Estimated by a model fitted to DFT

P42/mnm RuO2(100) on I4/mcm Nb5Si3(110) was studied in surrogate r2SCAN+rVV10, where its work of separation equals 4.73 J/m².
Within surrogate r2SCAN+rVV10, Cu3Au(111)/FeSi-structured CoSi(110) (remark: this method has passed no lab check, and failed one on pairs that react) is found to have a work of separation of 2.72 J/m².
Within surrogate r2SCAN+rVV10, the KTaO3(110) (Pm-3m)/CuAlSe2(110) (I-42d) interface is found to have a work of separation of 1.31 J/m².
the Co2Si(001) (Pnma)/La10Si8O3(10-10) (P6/mmm) interface was studied in surrogate r2SCAN+rVV10, where its work of separation equals 2.89 J/m².
the ScPt(110) (Pm-3m)/MgCN2(11-20) (R-3m) interface was studied in surrogate r2SCAN+rVV10 (remark: this method failed a lab check: work of separation), where its work of separation equals 1.1 J/m².
the TaO2(100) (P42/mnm)/Cs2P3(001) (Fmmm) interface was studied in surrogate r2SCAN+rVV10 (remark: this method failed a lab check: work of separation), where its work of separation equals 0.41 J/m².
Within surrogate r2SCAN+rVV10, C2/m Nb2Se(100) on P6/mmm ThIr5(11-21) is found to have a work of separation of 3.23 J/m².
Within surrogate r2SCAN+rVV10, C2/c Cu6Sn5(100) on P-4m2 AlInP2(100) [zincblende (110)] (remark: this method failed a lab check: work of separation) is found to have a work of separation of 1.24 J/m².